* Ge/In0.125Al0.875As0.375Sb0.625 on a (001) InP substrate: ML-HSE06 + SOC (remark: this method failed a lab check) band offset VBM(first layer) − VBM(second layer) 0.5 eV
* C15H16FeO2 (space group P21, #4): ML-r²SCAN+rVV10 formation energy -0.1 eV atom⁻¹
* Be4As2S (space group P42/nmc, #137): ML-r²SCAN+rVV10 predicted energy gap 1.1 eV
* (11-20)-oriented FeGaV3Se8 surface (space group R3m, #160): an ML model of the study of adsorption in HSE06+D4 (starting from r²SCAN's structures) OH adsorption energy (HSE06+D4) -0.5 eV
* MnP2O7 (space group Cmcm, #63): ML-r²SCAN+U hole mass 5 mₑ
* BeSnP2 (space group I-42d), Mn on Sn's site, in the growth that favours it most: ML-r²SCAN with HSE06 band edges (remark: further charges may be stable) formation energy with the Fermi level at midgap 1.1 eV
* Ba2SnO4(001) (I4/mmm) with a La2O2Te(103) (I4/mmm) overlayer: ML-r²SCAN+rVV10 with HSE06 band edges band offset VBM(film) − VBM(substrate) 2.5 eV
* SrO2 (space group I4/mmm): ML-r²SCAN+rVV10 electron effective mass m* 0.7 mₑ
* GeO2(10-10) (P3121)/Cu2HgSiTe4(110) (I-42m) junction: ML-r²SCAN+rVV10 (remark: this method failed a lab check) separation work 1.1 J/m²
* (0001)-oriented Ca2Co3O8 surface (space group R-3m, #166), from the bulk band edges: ML-hybrid DFT (HSE06) ionization potential 3.9 eV
* a-Lu0.93Zr0.07O1.535: ML-r²SCAN+rVV10 (remark: a learned potential made the glass) formation energy -3.7 eV atom⁻¹
* ScBr2 (space group Cm): ML-optB86b-vdW formation energy -1.6 eV atom⁻¹
* LaThN2 (space group R-3m, #166): ML-DFT (r2SCAN) bulk resistivity at room temperature 23 uOhm cm
* C4H12N2O6V2 (space group P21/c, #14): ML-r²SCAN+U hole mass 9 mₑ
* copper strontium tin selenide (SrCu2SnSe4) (space group I-4, #82), Cl incorporated on the Se sublattice (ClSe): ML-DD-RSH-CAM (remark: further charges may be stable) charge-state transition level (0/+1) referenced to the VBM 1.2 eV
* Zn24Bi8N7 (space group Pm-3m, #221): ML-DFT (r2SCAN) G 32 GPa